MnSn2O4 (space group P4_2/mbc)
functional: ML-r2SCAN
vibrational free energy at 600 K: -80 meV atom⁻¹

Y3Rh7Pd2 (space group R-3m)
functional: ML-r2SCAN
volume-specific absorption cross-section σ_abs/V of a small sphere in H₂O (400–700 nm): 13.3 μm²/μm³

CsMn8GaGeTe4 (space group P4/mmm)
functional: ML-r2SCAN
magnetization: 0.004 T

Pu4Ru7Ge6 (space group Im-3m)
functional: ML-r2SCAN
universal anisotropic index: 0.064

Ta3MnSi3 (space group C2/m)
functional: ML-r2SCAN
vm: 3.57 km s⁻¹

Ba3Ni4Ga7 (space group C2/m)
functional: ML-r2SCAN
ε2 at 1.5 eV excluding the intraband (Drude) term: 23.0

VWSe4 (space group P-6m2)
functional: ML-r2SCAN+rVV10
maximum atomic magnetic moment μ_max: 0.98 μB

BaLaYCu5Si6Ag (space group P4mm)
functional: ML-r2SCAN
CIE 1976 lightness: 74.8